Values estimated by a neural network for possibly hypothetical materials.

According to ML-HSE, Y2ScInSe6 [P-1] has an estimated band gap of 1.8 eV.

According to ML-r²SCAN, the (001) face of Hf2S (hafnium sulfide) [No. 12] has a work function of 3.6 eV.

At the ML-optB86b-vdW level, SrHfSb2 (strontium hafnium antimonide) [No. 166] shows an energy of formation of -0.8 eV/atom.

According to ML-r²SCAN+rVV10, Hf2MoO7 (hafnium molybdenum oxide) [No. 160] has a mean electron mass of 3 m_e.

At the ML-r²SCAN+rVV10 level, the Mn-Pd-In compound Mn6PdIn3 [No. 123] shows a shear modulus of 44 GPa.

According to ML-r²SCAN+rVV10, a titanium(0001)/sodium oxide (111) stack (remark: this method failed a lab check) has a work of separation of 0.7 J/m².

At the ML-r²SCAN+rVV10 level, the (210) face of AlTiSe3 (aluminum titanium selenide) [No. 19] shows an ionization energy of 5.3 eV.

At the ML model of a learned potential level, amorphous Al54Si34Y12 oxynitride with 27% N shows a density of 3.2 g/cm³.

At the ML-r²SCAN with HSE06 band edges level, ZrAg on gallium arsenide (110) (remark: this method failed a lab check) shows an electron barrier of 0.5 eV.

At the ML-r²SCAN level, the Zr-Zn-In compound Zr4Zn3In [No. 123] shows an estimated band gap of 0.0 eV.

At the ML-r²SCAN+rVV10 level, B0.608C0.392:H glass (3 at.% H, density 2.197 g/cm³) (remark: a learned potential made the glass) shows a Young's modulus of 268 GPa.

At the ML-r²SCAN level, Ta25.8Si4.5O62N7.7 glass (remark: a learned potential made the glass) shows a static dielectric constant of 17.